In CuS3O10, ML-estimated bandgap is 2.6 electron volts.
In LiCaAs, ML-estimated bandgap is 1.8 electron volts.